ML estimates for possibly hypothetical materials (not calculations)

Compound & Symmetry & System & Functional & Result \\
\hline
Ni5AuZn4 & P4/mmm, tetragonal & - & ML-DFT-r2SCAN & predicted band gap 0.0 eV \\
Mg5Al6O14 & P-1, triclinic & - & ML-DFT-r2SCAN & predicted band gap 5.7 eV \\
amorphous As oxynitride with 12% N & - & - & an ML model of a learned potential & density 3.8 g/cm³ \\
Si2BSb & I-42d, tetragonal & - & ML-DFT-r2SCAN & formation energy 0.1 eV per atom \\
Sr2ZnPN(001) surface & P21/m, monoclinic & - & ML-DFT-r2SCAN & ionization energy 2.5 eV \\
Ti4CuO2 & Cmcm, orthorhombic & - & ML-DFT-r2SCAN & shear modulus 96 GPa \\
Ba2Al9Zn9Pt2 & P4/mmm, tetragonal & Pt_i diffusion, path: the easiest & ML-r2SCAN on a learned potential's paths & migration barrier 1.1 eV \\
Ru2HfCa(110) surface & I4/mmm, tetragonal & - & ML-DFT-r2SCAN & work function 3.3 eV \\